Rough figures, taken from calculations and perturbed at random

{"compound": "InGaAs2", "space_group": "P-4m2", "system": "Ag_i migration, ordered zinc-blende, singly positive", "method": "approximate DFT-r2SCAN", "migration barrier for 3D diffusion [eV]": 0.14}
{"compound": "Si2N2O", "space_group": "Cmc21", "system": "vacancy of O next to interstitial H", "method": "approximate DFT-HSE06", "remark": "the atom fills the vacancy", "(+/-) transition level above the valence band [eV]": 3.76}
{"compound": "Si", "system": "pair made of a substitutional bismuth impurity and a substitutional platinum impurity", "method": "approximate DFT-HSE06", "remark": "Bi_Si–Pt_Si(-1) has rearranged away from the named sites", "(0/-) acceptor level above the valence band [eV]": 0.48}
{"compound": "tetragonal GeO2", "system": "pair made of antimony at the germanium position and silicon at the germanium position", "method": "approximate DFT-HSE06", "binding energy Eb (EF = Ev + Eg/2, energy released on pairing) [eV]": 0.15}
{"compound": "MgO", "system": "pair made of nitrogen at the oxygen position and a magnesium vacancy", "method": "approximate DFT-HSE06", "remark": "N_O–v_Mg can rearrange into a lower defect", "binding energy Eb (N_O⁺ + V_Mg⁰ ⇌ (N_O–V_Mg)⁺, energy released on pairing) [eV]": 3.82}
{"compound": "InGaZnO4", "space_group": "P2/m", "system": "pair made of aluminum at the zinc position and a zinc vacancy, an ordered alloy", "method": "approximate DFT-HSE06", "remark": "the host may rearrange around v_Zn(0)", "binding energy Eb (neutral pair from neutral constituents, energy released on pairing) [eV]": 2.38}
{"compound": "ZnTe", "system": "diffusion of tellurium-site selenium via tellurium vacancies, net charge 0", "method": "approximate DFT-r2SCAN", "migration barrier for 3D diffusion [eV]": 1.65}
{"compound": "α-quartz SiO2", "space_group": "P3_221", "system": "pair made of hafnium at the silicon position and fluorine at an interstitial site", "method": "approximate DFT-HSE06", "remark": "the host may rearrange around Hf_Si–F_i(0); Hf_Si–F_i can rearrange into a lower defect", "(0/-) acceptor level above the valence band [eV]": 2.15}
{"compound": "GaAs", "system": "Ru_i migration, doubly positive", "method": "approximate DFT-r2SCAN", "remark": "At the highest saddle the closed shell isn't the lowest electronic state; If the spin changes on the way, to 2 unpaired electrons, the barrier in r2SCAN in the smaller cell could be as low as 1.29 eV; If the spin changes on the way, to 4 unpaired electrons, the barrier in r2SCAN in the smaller cell could be as low as 1.36 eV", "migration barrier for 3D diffusion [eV]": 1.39}
{"compound": "SiC", "space_group": "P6_3mc", "system": "Li_i migration, 4H, singly positive", "method": "approximate DFT-HSE06", "migration barrier within the (0 0 1) plane [eV]": 1.99}
{"compound": "HfZrO4", "space_group": "Pc", "system": "Sr on Hf's site next to Y on Hf's site, an ordered alloy", "method": "approximate DFT-HSE06", "(-/3-) transition level above the valence band [eV]": 1.33}
{"compound": "wurtzite AlN", "space_group": "P63mc", "system": "B on Al's site next to Ge on Al's site", "method": "approximate DFT-HSE06", "binding energy Eb (neutral pair from neutral constituents, energy released on pairing) [eV]": 0.37}